Estimated by a model fitted to DFT

{"formula": "C2/m TiO(20-1) on C2/c Ba2ZnO3(001)", "xc": "ML-r2SCAN+rVV10", "remark": "this method failed a lab check: work of separation", "work of separation [J/m2]": 1.3}
{"formula": "rhombohedral ZnTiO3(10-14) covered by half-Heusler NbFeSb(110)", "xc": "ML-r2SCAN+rVV10", "work of separation [J/m2]": 1.5}